ML estimates for known or invented materials (not calculations)

compound, symmetry, theory, ESS − EV (filled surface states) [eV]
orthorhombic barium sulfite(100), "Pnma, no. 62", ML-DFT (r2SCAN), 0.194